Q: What does ML-r2SCAN with HSE06's shift give for a-Ge89Si11 (at.%) (remark: a learned potential made the glass; this method failed a lab check)?
A: The predicted Tauc optical gap is 0.59 eV.

Q: What does ML-r2SCAN with HSE06's shift give for a-AlO0.88N0.41 (remark: a learned potential made the glass; this method failed a lab check)?
A: The predicted Tauc optical gap is 4.45 eV.

Q: What does ML-r2SCAN with HSE06's shift give for a-In8Si22Se20S50 (at.%) (remark: a learned potential made the glass; this method failed a lab check)?
A: The predicted Tauc optical gap is 2.45 eV.

Task: estimate the ML-r2SCAN with HSE06's shift result for a-B2O3–Nb2O5 (56 mol% B2O3, 44 mol% Nb2O5) (remark: a learned potential made the glass; this method failed a lab check).
Answer: predicted Tauc optical gap 4.43 eV

Task: estimate the ML-r2SCAN with HSE06's shift result for a-In2O3–SnO2–WO3–Ga2O3 (20.5 mol% In2O3, 38.5 mol% SnO2, 37.3 mol% WO3, 3.7 mol% Ga2O3) (remark: a learned potential made the glass; this method failed a lab check).
Answer: predicted Tauc optical gap 3.62 eV

Q: What does ML-r2SCAN with HSE06's shift give for a-HfO2–WO3 (73 mol% HfO2, 27 mol% WO3) (remark: a learned potential made the glass; this method failed a lab check)?
A: The predicted Tauc optical gap is 4.15 eV.

Task: estimate the ML-r2SCAN with HSE06's shift result for amorphous Al39Si32B29 oxynitride with 38% N (remark: a learned potential made the glass; this method failed a lab check).
Answer: predicted Tauc optical gap 5.26 eV

Q: What does ML-r2SCAN with HSE06's shift give for a-BaO–La2O3–HfO2–Y2O3 (78.4 mol% BaO, 11.9 mol% La2O3, 8 mol% HfO2, 1.7 mol% Y2O3) (remark: a learned potential made the glass; this method failed a lab check)?
A: The predicted Tauc optical gap is 4.01 eV.